Machine-learning estimates, not calculations

formula  space group  case  method  remark  result
alpha-Al2O3  R-3c  complex of an iodine atom occupying an oxygen site and a zirconium atom occupying an aluminum site  surrogate HSE06  shallow levels aren't counted  transition level above valence band (+3/+2) 0.41 eV
4H-SiC  -  S substituting for Si paired with the Mg-on-Si substitution at nearest-neighbour distance  ML-predicted HSE06  -  binding energy for all-neutral constituents 4.58 eV
monoclinic ZrO2  -  C at a site normally held by Zr as a nearest neighbour of Y substituting for Zr  ML-predicted HSE06  -  stabilization energy of the pair in C_Zr(+2) + Y_Zr(0) → C_Zr–Y_Zr(+2) 1.18 eV
HfZrO4  Pc  Zr vacancy with As at a site normally held by Hf as its nearest neighbour, an ordered alloy  surrogate HSE06  -  complex binding energy with E_F at the host's own trapped hole's level 0.61 eV
HfO2  Pca21  O monovacancy adjacent to a single O atom replacing Hf  ML-predicted HSE06  shallow levels aren't counted  thermodynamic 0/-2 level above the valence band 3.81 eV
c-In2O3  -  Cu_In-Ta_In complex  surrogate HSE06  -  binding energy, neutral complex from neutral partners 3.87 eV
orthorhombic Si2N2O  -  Mg atom occupying a Si site next to Se replacing a N atom  ML-predicted HSE06  -  binding energy when E_F lies at mid-gap 2.15 eV
anatase TiO2  -  F substituting O and migrating via a O vacancy carrying total charge +3  ML-estimated r2SCAN  -  migration barrier 1.25 eV
rutile GeO2  -  diffusing H interstitials in charge state -1  ML-r2SCAN  -  migration barrier 0.85 eV
fluorite CeO2  -  B substituting for Ce next to a V_O vacancy  ML-predicted HSE06  shallow levels aren't counted  -1/-2 charge-state transition energy above the VBM 3.44 eV
hafnon, HfSiO4  -  substitutional Y on the Hf site and the O vacancy side by side  ML-estimated HSE06  shallow levels aren't counted  ε(+1/-1) referenced to the valence band edge 3.73 eV
zircon-type ZrSiO4  -  complex of a Ta atom occupying a Si site and substitutional Ti on the Zr sublattice  surrogate HSE06  shallow levels aren't counted  thermodynamic charge transition level (+1/0) from the valence band 3.47 eV